Estimates, from a fitted model

Columns: ML-estimated formation enthalpy [eV/atom]; ML-estimated volume per atom [Å³]
DyPu3B24 = -0.47, 9.94
U14Au51 = -0.33, 19.25
Th₂N₅ = -1.23, 14.19
NpClO = -3.13, 18.42
La₇Pu₂₂Zn₅ = -0.20, 27.1
PaIn₃ = -0.30, 24.4
U2GeH4O10 = -2.24, 12.77
Th₂SiO₆ = -3.82, 13.63
BaU2O7 = -3.34, 15.90
Np₃AlSe₅ = -1.56, 24.8
PuSe₂ = -1.62, 23.3
TmTh14Co6Pd3 = -0.37, 24.5
UNi₄SO₁₀ = -1.84, 11.62
ThCo₂ = -0.25, 16.50
UW2O8 = -2.61, 16.16
Na₂PaF₇ = -3.65, 13.60